{"compound": "Fm-3m SrO(100)/P-3m1 MgBe2N2(0001) stack", "method": "ML-r2SCAN+rVV10", "remark": "this method failed a lab check", "ideal work of separation (W_sep) [J m⁻²]": 0.70}
{"compound": "P-3m1 Ag2F(01-11)/Pm-3m NbIr3(110) stack, lattice match 2", "method": "ML-r2SCAN+rVV10", "remark": "this method failed a lab check", "ideal work of separation (W_sep) [J m⁻²]": 2.66}
{"compound": "R-3c AlF3(10-14)/Pnma SrCaGe(100) stack", "method": "ML-r2SCAN+rVV10", "remark": "this method failed a lab check", "ideal work of separation (W_sep) [J m⁻²]": 1.10}
{"compound": "Immm Ti3B4(001)/Fm-3m Cu(111) stack, lattice match 2", "method": "ML-r2SCAN+rVV10", "remark": "this method failed a lab check", "ideal work of separation (W_sep) [J m⁻²]": 3.08}
{"compound": "P42/mnm TaO2(101) on R-3m CdCl2(0001), fit 2", "method": "ML-r2SCAN+rVV10", "remark": "this method failed a lab check", "ideal work of separation (W_sep) [J m⁻²]": 0.42}
{"compound": "Fm-3m Pt(111)/Fm-3m PbSe(100) stack", "method": "ML-r2SCAN+rVV10", "remark": "this method failed a lab check", "ideal work of separation (W_sep) [J m⁻²]": 1.65}
{"compound": "Cmcm MgTi2O5(001)/P4/mcc NbTe4(111) stack", "method": "ML-r2SCAN+rVV10", "remark": "this method failed a lab check", "ideal work of separation (W_sep) [J m⁻²]": 0.43}
{"compound": "P6/mmm NdGa2(0001) on P42/nmc ZrO2(101)", "method": "ML-r2SCAN+rVV10", "remark": "this method failed a lab check", "ideal work of separation (W_sep) [J m⁻²]": 1.64}
{"compound": "Im-3m Na(100)/Pm-3m LiTl(100) stack, lattice match 4", "method": "ML-r2SCAN+rVV10", "remark": "this method failed a lab check", "ideal work of separation (W_sep) [J m⁻²]": 0.91}
{"compound": "Fm-3m SnF3(111)/R-3m RbSmS2(0001) stack", "method": "ML-r2SCAN+rVV10", "remark": "this method failed a lab check", "ideal work of separation (W_sep) [J m⁻²]": 0.80}
{"compound": "Fm-3m Ar(110)/F-43m GaAs(110) stack", "method": "ML-r2SCAN+rVV10", "remark": "this method failed a lab check", "ideal work of separation (W_sep) [J m⁻²]": 0.12}
{"compound": "Pnma YScO3(100)/P6_3mc InN(11-20) stack", "method": "ML-r2SCAN+rVV10", "remark": "this method failed a lab check", "ideal work of separation (W_sep) [J m⁻²]": 1.57}